Provenance: each value below was estimated by a machine-learned model emulating the named method, and none was calculated or measured. Some random noise has been added.

[surrogate HSE06] The association energy for neutral pair from neutral constituents (positive means attraction) for Pt(i)-Nb(Ge) in zinc-blende SiGe (F-43m, ordered alloy) is about 2.60 eV.
The surrogate r2SCAN+rVV10 number for the relaxed film-substrate work of separation of La (111) bonded to Hf-ended SrHfO3 (010) with boron impurities at 1.1e15 cm⁻² in between (remark: this method failed a lab check: a work of adhesion's change between two substrates) is 0.8 J m-2.
Surrogate r2SCAN | the Pt_i defect at the Ge (110) face beneath a layer of Ru2Si (Co2Si type) (remark: an idealized interface) | segregation energy (energy change on moving the dopant from inside the semiconductor to its most stable interface site) | -2.0 eV
At the surrogate HSE06 level, the binding energy (positive if they attract) (between neutral defects) for a pair made of a substitutional Sn impurity at the W site and the Mo interstitial in 2H-WS2 is 2.1 eV.
We report the surrogate HSE06 pairing energy (neutral defects, energy released on pairing) for Ca on Ge's site next to interstitial Zr in alpha-quartz GeO2 (P3121) as 8.2 eV.
